# Properties predicted by machine learning for materials that may not exist

Q: What does ML-r2SCAN give for SiO₂/HfO₂ (amorphous, oxide dipole layer with Sr/Sn = 50/50) (remark: a learned potential made the glass; this method failed a lab check; the HfO2 is largely crystalline)?
A: The threshold-voltage change (ΔVTH) is -0.636 V.

Task: estimate the ML-r2SCAN result for SiO₂/HfO₂ (amorphous, oxide dipole layer with W/Na = 75/25) (remark: a learned potential made the glass; this method failed a lab check; the HfO2 is largely crystalline).
Answer: threshold-voltage change (ΔVTH) -0.670 V

Task: estimate the ML-r2SCAN result for SiO₂/HfO₂ (amorphous, oxide dipole layer with B/In = 75/25) (remark: a learned potential made the glass; this method failed a lab check; the HfO2 is largely crystalline).
Answer: threshold-voltage change (ΔVTH) -0.127 V

Q: What does ML-r2SCAN give for SiO₂/HfO₂ (amorphous, oxide dipole layer with Ge/V = 75/25) (remark: a learned potential made the glass; this method failed a lab check; the HfO2 is largely crystalline)?
A: The threshold-voltage change (ΔVTH) is -0.131 V.

Q: What does ML-r2SCAN give for SiO₂/HfO₂ (amorphous, oxide dipole layer with P/Nb = 75/25) (remark: a learned potential made the glass; this method failed a lab check; the HfO2 is largely crystalline)?
A: The threshold-voltage change (ΔVTH) is -0.473 V.

Task: estimate the ML-r2SCAN result for amorphous SiO2/HfO2 with an oxide layer of 75% C and 25% Dy (remark: a learned potential made the glass; this method failed a lab check; the HfO2 is largely crystalline).
Answer: threshold-voltage change (ΔVTH) -0.499 V

Task: estimate the ML-r2SCAN result for SiO₂/HfO₂ (amorphous, oxide dipole layer with Ba/Rb = 75/25) (remark: a learned potential made the glass; this method failed a lab check; the HfO2 is largely crystalline).
Answer: threshold-voltage change (ΔVTH) -1.555 V

Q: What does ML-r2SCAN give for SiO₂/HfO₂ (amorphous, oxide dipole layer with Be/Y = 75/25) (remark: a learned potential made the glass; this method failed a lab check; the HfO2 is largely crystalline)?
A: The threshold-voltage change (ΔVTH) is -0.070 V.

Q: What does ML-r2SCAN give for amorphous SiO2/HfO2 with an oxide layer of 50% Cs and 50% Sn (remark: a learned potential made the glass; this method failed a lab check; the HfO2 is largely crystalline)?
A: The threshold-voltage change (ΔVTH) is -1.172 V.

Q: What does ML-r2SCAN give for SiO₂/HfO₂ (amorphous, oxide dipole layer with U/Gd = 75/25) (remark: a learned potential made the glass; this method failed a lab check; the HfO2 is largely crystalline)?
A: The threshold-voltage change (ΔVTH) is -0.213 V.

Task: estimate the ML-r2SCAN result for amorphous SiO₂/HfO₂ with a dipole layer of Po oxide (3.6×10¹⁴ cations/cm²) (remark: a learned potential made the glass; this method failed a lab check; the HfO2 is largely crystalline).
Answer: threshold-voltage change (ΔVTH) -0.844 V

Q: What does ML-r2SCAN give for amorphous SiO2/HfO2 with an oxide layer of 75% B and 25% Pr (remark: a learned potential made the glass; this method failed a lab check; the HfO2 is largely crystalline)?
A: The threshold-voltage change (ΔVTH) is -0.330 V.

Task: estimate the ML-r2SCAN result for a stack with a mixed oxide of tungsten (50%) and zirconium (50%) between amorphous SiO₂ and amorphous HfO₂ at a coverage of 10.9×10¹⁴ cations/cm² (remark: a learned potential made the glass; this method failed a lab check; the HfO2 is largely crystalline).
Answer: threshold-voltage change (ΔVTH) -0.150 V

Task: estimate the ML-r2SCAN result for SiO₂/HfO₂ (amorphous, oxide dipole layer with Ga/Ra = 75/25) (remark: a learned potential made the glass; this method failed a lab check; the HfO2 is largely crystalline).
Answer: threshold-voltage change (ΔVTH) -0.373 V

Task: estimate the ML-r2SCAN result for a stack with a mixed oxide of lutetium (50%) and vanadium (50%) between amorphous SiO₂ and amorphous HfO₂ at a coverage of 10.9×10¹⁴ cations/cm² (remark: a learned potential made the glass; this method failed a lab check; the HfO2 is largely crystalline).
Answer: threshold-voltage change (ΔVTH) -0.120 V